These calculated values have been blurred a little, so none is exact

Crystal  Space group  System  Method  Remark  Result
tetragonal tin monoxide  P4/nmm  Ta$_\text{i}$ migration, q = +2, unpaired electrons: 1  approximate DFT-r2SCAN  r2SCAN's barrier changed by +0.33 eV from the smaller supercell to the larger, so it may not be converged in the cell's size; In r2SCAN a form with the displaced host atom further from the guest, or the host further rearranged, lies up to 0.5 eV below the lowest compact form  energy barrier for migration within the (0 0 1) plane 2.05 eV
germanium  -  W$_\text{i}$ migration, q = +1, unpaired electrons: 1  approximate DFT-r2SCAN  The search reached its limit of time before it had tried every likely hop, so a lower path is likelier than usual; If the spin changes on the way, to 3 unpaired electrons, the barrier in r2SCAN in the smaller cell could be as low as 0.66 eV  migration barrier for 3D diffusion 1.45 eV
zinc selenide  -  Pt$_\text{i}$ migration, q = 0  approximate DFT-r2SCAN  -  migration barrier for 3D diffusion 0.47 eV
hexagonal boron nitride  P6$_{3}$/mmc  O$_\text{i}$ migration, q = -2  approximate DFT-r2SCAN  -  energy barrier for migration within the (0 0 1) plane 0.58 eV
diamond-cubic carbon  Fd-3m  O$_\text{i}$ migration, q = 0  approximate DFT-r2SCAN  -  migration barrier for 3D diffusion 2.86 eV
ordered ferroelectric HZO  Pc  Zn$_\text{i}$ migration, q = 0  approximate DFT-HSE06  -  E$_{m}$ along [1 0 0] 1.83 eV
monoclinic zirconia  P2$_{1}$/c  S$_\text{i}$ migration, q = -2  approximate DFT-r2SCAN  r2SCAN's barrier changed by +0.90 eV from the smaller supercell to the larger, so it may not be converged in the cell's size; The r2SCAN search in 240 sites also met a path whose top is at only about 1.1 eV  energy barrier for migration within the (1 0 0) plane 1.61 eV
θ-alumina  C2/m  P$_\text{i}$ migration, q = +5  approximate DFT-HSE06  r2SCAN's barrier changed by +0.41 eV from the smaller supercell to the larger, so it may not be converged in the cell's size; In r2SCAN a form with the displaced host atom further from the guest, or the host further rearranged, lies up to 0.6 eV below the lowest compact form  E$_{m}$ along [0 1 0] 3.02 eV